Machine-learning estimates, not calculations

When a complex of the V_N defect and Ni at a site normally held by Ga at nearest-neighbour separation in wurtzite GaN (space group P63mc) is calculated with ML-estimated HSE06, the binding energy at E_F = the valence band's top is 1.11 eV.

When F at an interstitial site paired with a single Zr atom replacing La at nearest-neighbour distance in hexagonal La2O3 (space group P-3m1) is calculated with ML-estimated HSE06, the binding energy for E_F pinned at mid-gap is 0.57 eV.

When C on the Si sublattice and one Re atom in place of a host Si atom on neighbouring sites in β-Si3N4 is calculated with ML-HSE06, the binding energy of the complex formed via C_Si(-2) + Re_Si(-2) → C_Si–Re_Si(-4) is 0.5 eV.

When a nearest-neighbor pair of a Cr interstitial and K at an Al site in α-Al2O3 (space group R-3c) is calculated with estimated HSE06, the binding energy (positive if they attract) (between neutral defects) is 7.81 eV.

When a nearest-neighbor pair of a F atom at an interstitial site and P replacing a Ga atom in crystalline InGaZnO4, with Ga and Zn ordered in rows is calculated with ML-HSE06, the binding energy with the Fermi level at the conduction band's bottom is 0.72 eV.

We ran ML-estimated HSE06 on an O interstitial beside Ba replacing a Hf atom in monoclinic HfO2 and found that its energy released by the reaction Ba_Hf(-2) + O_i(0) → Ba_Hf–O_i(-2) is 0.97 eV.

When C substituting for Si directly beside the In-on-Si substitution in zinc-blende SiGe (an ordered alloy) is calculated with ML-HSE06, the binding energy of the neutral pair is 0.22 eV.

When a complex of substitutional germanium on the hafnium sublattice and phosphorus replacing a silicon atom in hafnon, HfSiO4 is calculated with surrogate HSE06, the binding energy when E_F lies at the valence band's top is -0.14 eV.